Q: What does ML-DFT-r2SCAN give for Be$_{2}$Nd$_{2}$O$_{5}$ (space group C222$_{1}$)?
A: The electronic part of the relative permittivity at the r²SCAN level is 4.18.

Q: What does ML-r2SCAN on a learned potential's paths give for Ge vacancy migration in Ge (space group I4$_{1}$/amd) (path: the easiest)?
A: The migration energy is 0.21 eV.

Task: estimate the ML-r2SCAN with HSE06 band edges result for Na on ZnO(10$\bar{1}$0) (remark: this method failed a lab check).
Answer: Φ$_{Bn}$ -0.22 eV

Q: What does ML-DFT-r2SCAN give for BaCaBe$_{8}$Sn$_{2}$O$_{14}$ (space group P6$_{3}$mc)?
A: The CBM effective mass is 0.54 mₑ.

Task: estimate the ML-DFT-HSE06 result for the (010) facet of Ba$_{2}$N$_{2}$Te (space group C2/c) (from the bulk band edges).
Answer: ionization potential 3.13 eV

Q: What does ML-DFT-r2SCAN give for Sr$_{2}$GaSi$_{3}$ (space group Fmmm)?
A: The B$_{0}$ is 60 GPa.

Q: What does ML-r2SCAN+rVV10 give for tetragonal BaLi2MnAsF5 (space group P4/nmm) (T = 300 K)?
A: The k$_{L}$ (no isotope scattering) is 2.87 W/(m K).

Q: What does ML-DFT-HSE06 give for Cr substituting for Mg in kieserite (MgSO$_{4}$·H$_{2}$O) (remark: further charges may be stable)?
A: The transition level ε(0/+) measured from the VBM is 2.79 eV.

Q: What does ML-DFT-r2SCAN give for Y$_{3}$ScRu$_{8}$ (space group R3m)?
A: The estimated VBM–CBM gap is 0.00 eV.

Q: What does ML-r2SCAN+rVV10 give for SrAs$_{8}$W$_{3}$O$_{30}$ (space group I$\bar{4}$)?
A: The shear modulus G is 34.8 GPa.

Task: estimate the ML-DFT-HSE06 result for Sn on In's site in Ag2InGaTe4 (space group I-4) (remark: further charges may be stable).
Answer: transition level ε(0/+) measured from the VBM 0.89 eV

Task: estimate the ML-DFT-r2SCAN result for K$_{2}$BaSrGeO$_{6}$ (space group P1).
Answer: CBM effective mass 0.81 mₑ